Properties predicted by machine learning for known or invented materials (not calculations):

Calculations on a Li2RbBi2NbV2O12(10-1) slab in C2/c with ML-PBEsol yield a valence band maximum below the vacuum level of 6.04 eV.
With ML-r2SCAN, we obtain for the (10-1) surface of Ba2Y2Hf5Au2Se16 in P2 a valence band maximum below the vacuum level of 5.19 eV.